Estimates for ideal, clean interfaces

Crystal & Functional & Remark & Work of separation [J/m²] \\
\hline
cubic AlAs(110) grown on orthorhombic CaTiO$_3$(010) & ML-estimated r²SCAN+rVV10 & - & 0.9 \\
oP$_{10}$-CrB$_4$(101) grown on PbFCl-type CaHBr(001) & ML-estimated r²SCAN+rVV10 & this method failed a lab check: work of separation & 0.4 \\
P63/mmc Pt2B(10-10) on P-3m1 NiTe2(0001) & ML-estimated r²SCAN+rVV10 & - & 1.5 \\
tetragonal Ta$_2$B(001) grown on orthorhombic SrRuO$_3$(010) & ML-estimated r²SCAN+rVV10 & - & 6.2 \\
cubic LuRh$_2$(110) grown on tetragonal CuBSe$_2$(101) & ML-estimated r²SCAN+rVV10 & this method failed a lab check: work of separation & 2.4 \\
PbFCl-type LaSF(101) grown on cubic GeTe(100) & ML-estimated r²SCAN+rVV10 & - & 1 \\
cubic Ir(110) grown on 1T-PdTe$_2$(0001) & ML-estimated r²SCAN+rVV10 & - & 2.6 \\
cubic KBr(100) grown on tetragonal InGaAs$_2$(100) [zincblende (110)] & ML-estimated r²SCAN+rVV10 & - & 0.2 \\
cubic ThN(100) grown on fcc Co(100) & ML-estimated r²SCAN+rVV10 & - & 2.7 \\
cubic PbTiO$_3$(100) grown on cubic CdTe(110) & ML-estimated r²SCAN+rVV10 & - & 0.4 \\
tetragonal Nb$_4$N$_5$(100) grown on trigonal Ac$_2$O$_3$(0001) & ML-estimated r²SCAN+rVV10 & this method failed a lab check: work of separation & 2.2 \\
CuAu(101) on MoO2(010) (tugarinovite structure) & ML-estimated r²SCAN+rVV10 & this method has passed no lab check, and failed one on pairs that react & 0.8 \\
CsCl-type NdZn(110) grown on β-W(110) & ML-estimated r²SCAN+rVV10 & - & 3.6 \\
orthorhombic IrGe(011) grown on tetragonal Ba$_2$PbO$_4$(110) & ML-estimated r²SCAN+rVV10 & this method failed a lab check: work of separation & 1.7 \\
I4/mcm Mo5Si3(100) on Fm-3m Pt(100) & ML-estimated r²SCAN+rVV10 & - & 5.2 \\
orthorhombic YGe$_3$(010) grown on L12 VRh$_3$(110) & ML-estimated r²SCAN+rVV10 & - & 4.3 \\